Approximate values: calculated results with some random noise added.

With exchange and correlation described by approximate DFT-r2SCAN, the acceptor level (0/−1) above E_v for B on Si's site next to Mg on Si's site in alpha-quartz SiO2 (P3221) is about 1.8 eV.
Entry for a Li–H defect pair (Li_Mg–H_i) in MgO: approximate DFT-r2SCAN transition level (0/−2) above E_v = about 4.9 eV.
The approximate DFT-HSE06 data give the donor level (+1/0) above E_v for a F–N defect pair (F_O–N_O) in hafnon (HfSiO4) as 1.86 eV.
Q: What is the approximate PBE0 double acceptor level (−1/−2) above E_v for a F–F defect pair (F_i–F_i) in bixbyite In2O3 (remark: F_i–F_i can rearrange into a lower defect)? A: about 1.8 eV.
Our approximate PBE0 estimate of the transition level (+8/+6) above E_v for C on O's site next to C on O's site in α-Al2O3 (R-3c) (remark: C_O–C_O(+8) may not be converged; C_O–C_O(+6) may not be converged; the host may rearrange around C_O–C_O(+8); a level of C_O–C_O may be missing) is 0.85 eV.
The approximate DFT-r2SCAN transition level (−2/−4) above E_v for a S–vacancy defect pair (S_O–V_Si) in α-quartz SiO2 (P3221, No. 154) (remark: S_O–v_Si(-4) may not be converged) is 6.12 eV.
Based on approximate DFT-r2SCAN, the donor level (+1/0) above E_v for a Fe–Zr defect pair (Fe_Ga–Zr_Ga) in β-Ga2O3 (C2/m, No. 12) is estimated at 2.51 eV.
Our approximate DFT-HSE06 estimate of the double donor level (+2/+1) above E_v for a F–N defect pair (F_O–N_O) in θ-Al2O3 (C2/m, No. 12) is about 1.0 eV.
Note that the approximate PBE0 donor level (+1/0) above E_v for Ti on Hf's site next to Zr on Hf's site in HfO2 (Pca21) is 0.64 eV.
Next is Ti on Mg's site next to interstitial H in MgO (Fm-3m), where approximate DFT-r2SCAN puts the triple donor level (+3/+2) above E_v at 2.23 eV.
In this work, the transition level (0/−2) above E_v for an Al–Y defect pair (Al_Hf–Y_Hf) in ferroelectric orthorhombic HfO2 at the approximate DFT-HSE06 level is 1.20 eV.
Based on approximate DFT-r2SCAN, the double acceptor level (−1/−2) above E_v for N on S's site next to Nb on W's site in 2H-WS2 (P63/mmc) is estimated at about 0.57 eV.
The approximate DFT-r2SCAN result for the double acceptor level (−1/−2) above E_v of a N–vacancy defect pair (N_O–V_O) in cubic Sc2O3 (remark: at or just beyond a band edge in HSE06) is 4.20 eV.
Within approximate DFT-r2SCAN, the double acceptor level (−1/−2) above E_v for a N–vacancy defect pair (N_O–V_O) in hexagonal La2O3 (P-3m1, No. 164) (remark: a level of N_O–v_O may be missing) comes to 4.6 eV.
Estimated double donor level (+2/+1) above E_v for an Y–Y defect pair (Y_Zr–Y_Zr) in m-ZrO2 (remark: the host may rearrange around Y_Zr–Y_Zr(+2); the host may rearrange around Y_Zr–Y_Zr(+1)) (approximate DFT-HSE06): about 0.76 eV.
With the approximate DFT-r2SCAN functional, the acceptor level (0/−1) above E_v for N on C's site next to interstitial C in C (Fd-3m) works out to about 3.7 eV.
